Estimates, from a fitted model

Columns: ML-estimated band gap [electron-volts]; ML-estimated Debye θ [kelvin]; ML-estimated polycrystalline Young's modulus [GPa]
Sb2Se0.12S2.88, 1.62 211 38.0
YTlSe2, 1.54 194 60
SnMgBaSe4 (space group Fdd2), 2.16 190 38.9
Eu3Sb2Te8 (space group R-3c), 0.40 159 42.7
Sr2Si3Ag, 0.36 337 98
TlGdSe2, 1.61 176 56
In0.93Ni0.07NbO4, 4.05 464 178
La2Sn0.02Ge0.98Se5, 1.41 231 66
Sn0.08Ge0.92Te, 0.63 208 49.9
LaAsS (space group Pnma), 0.91 322 107
NaGe0.05Sb0.95S2, 1.76 220 30.6
ordered SrTe0.8Se0.2, 3.47 215 57
NdLi2KS3, 3.21 317 60
SnZnLi2Te4, 1.08 183 29.5
Bi12Sn5Cu5Te28, 0.28 149 41.5
EuCeAgS3 (space group Pnma), 1.88 241 72
Al2GeS3, 2.45 326 56
K0.06Li1.94TiTeO6, 3.60 567 176
Zn3Gd2P4S16, 3.09 263 46.5
KGdSiHg4S8, 2.35 172 41.3
Si0.5Sn0.5O2, 4.93 571 195
Cd5ZnS6, 2.57 230 53
AgMgB3S6, 3.10 323 61
CrSnTe3, 0.20 181 41.0
Tb3.6Dy0.4GaSbS9, 2.18 278 81
MnNa12Cs6Ge3Se16, 2.08 166 23.3
Zn0.7S0.9Ga0.3P0.1, 2.80 336 87
Pd0.9Pt0.1BaS2, 1.12 223 51
Cu2Sc2Ca3Se2O5, 2.92 371 116
K2LiInCl6, 4.89 225 27.8
Al2LuO4 (space group R-3m), 6.62 592 273
In2K2TeS3, 2.64 189 31.5